Machine-learning estimates, not calculations

compound & symmetry & system & theory & remark & result \\
\hline
rhombohedral lanthanum aluminium oxide & R-3c & pair made of Cd at the La position and Si at the O position & ML-predicted HSE06 & shallow levels aren't counted & charge-state transition level (5+/3+) referenced to the VBM 1.98 eV \\
3C-carborundum & F-43m & pair made of Ag at the Si position and H in an interstitial position & ML-predicted HSE06 & shallow levels aren't counted & charge-state transition level (0/−) referenced to the VBM 0.92 eV \\
cubic gallium(III) antimonide & - & pair made of Br at the Sb position and Cu in an interstitial position & ML-predicted HSE06 & shallow levels aren't counted & charge-state transition level (2+/+) referenced to the VBM 0.16 eV \\
wurtzite gallium mononitride & - & pair made of As at the Ga position and Be in an interstitial position & ML-estimated HSE06 & shallow levels aren't counted & charge-state transition level (+/0) referenced to the VBM 2.88 eV \\
beta-gallium sesquioxide & C2/m & pair made of Te at the O position and a Ga-site vacancy & surrogate HSE06 & shallow levels aren't counted & charge-state transition level (0/−) referenced to the VBM 2.53 eV \\
ordered Hf0.5Zr0.5O2 & Pc & pair made of Ga at the Hf position and Ti at the Zr position, an ordered alloy & estimated HSE06 & shallow levels aren't counted & charge-state transition level (2−/3−) referenced to the VBM 5.25 eV \\
baddeleyite-type hafnium(IV) oxide & - & pair made of Ti at the Hf position and Cr in an interstitial position & surrogate HSE06 & shallow levels aren't counted & charge-state transition level (0/−) referenced to the VBM 4.13 eV \\
cubic yttrium sesquioxide & - & pair made of Be at the Y position and Zn at the Y position & ML-estimated HSE06 & shallow levels aren't counted & charge-state transition level (−/2−) referenced to the VBM 1.69 eV \\
rutile SnO2 & P42/mnm & interstitial Cr next to interstitial Cu & ML-predicted HSE06 & shallow levels aren't counted & charge-state transition level (2+/+) referenced to the VBM 2.15 eV \\
wurtzite aluminium nitride & P6_3mc & pair made of Br at the N position and Ti at the Al position & ML-HSE06 & shallow levels aren't counted & charge-state transition level (3+/2+) referenced to the VBM 2 eV \\
α-SnO & P4/nmm & Na on Sn's site next to S on O's site & surrogate HSE06 & shallow levels aren't counted & charge-state transition level (+/0) referenced to the VBM 0.31 eV \\
beta-trisilicon tetranitride & - & pair made of C at the Si position and Sn at the Si position & surrogate HSE06 & shallow levels aren't counted & charge-state transition level (2−/4−) referenced to the VBM 4.82 eV \\
zincblende Si0.5Ge0.5 & - & pair made of As at the Ge position and S at the Ge position, an ordered alloy & estimated HSE06 & shallow levels aren't counted & charge-state transition level (3+/2+) referenced to the VBM 0.21 eV \\
low quartz (silicon(IV) oxide) & - & pair made of Cu in an interstitial position and Fe in an interstitial position & surrogate HSE06 & shallow levels aren't counted & charge-state transition level (+/0) referenced to the VBM 5.67 eV \\
sapphire (aluminum(III) oxide) & - & pair made of Ga at the Al position and Mo at the Al position & ML-estimated HSE06 & shallow levels aren't counted & charge-state transition level (0/−) referenced to the VBM 6.22 eV \\
anatase titanium(IV) oxide & - & pair made of Mg at the Ti position and Se at the O position & estimated HSE06 & shallow levels aren't counted & charge-state transition level (4+/2+) referenced to the VBM 1.62 eV \\